The following values are all machine-learning estimates of the named functional's results, rather than calculations or measurements. Some random noise has been added.

This section concerns Hf(0001) in contact with Mo-terminated Mo3Si(110) across an interface containing H at an areal density of 5.0 nm^-2 (remark: not checked against measurements), whose relaxed separation work in ML-predicted r²SCAN is 3.7 J/m².
As for Cr(110) bonded to Ta-terminated tungsten carbide-structured TaN(0001) with Si impurities at 1.0e15 cm⁻² in between (remark: this method has passed no lab check, and failed one on pairs that react), the work of separation after relaxation with ML-predicted r2SCAN+rVV10 comes out at 3.2 J/m².
Using ML-predicted r²SCAN, we find that the interfacial work of separation for an overlayer of Pt(111) on α-cristobalite-structured SiO2(101) with O at a dose of 4.9e14 cm^-2 at the buried interface (remark: not checked against measurements) is about 0.16 J/m².
As for the Pb(111)/MoSi2(001) junction incorporating O at 1.11 monolayer coverage (remark: not checked against measurements), the relaxed separation energy per unit area with ML-predicted r²SCAN comes out at 1.1 J/m².
